# ML estimates for materials that may not exist (not calculations)

AuNbSe4 in P-1 | ML-r2SCAN+rVV10 | estimated energy gap 0.0 eV